1. Mo3NbS9Se [Fm-3m]: ML-r2SCAN+D4 bulk modulus B 50.4 GPa
2. C2/c Ta6S(10-1) on top of Pbca ZnAs(100): ML-r2SCAN+rVV10 with HSE06 band edges (remark: this method failed a lab check) n-type Schottky barrier height 0.72 eV